amorphous Sb39Ge15Se36Te10 by ML-r2SCAN+D3 (remark: a learned potential made the glass) → estimated gap without tail states 1.2 eV